Estimates, from a fitted model

-- ML-estimated work function of La₀.₅Sr₀.₅B₆ (lanthanum strontium boride) is 2.8 eV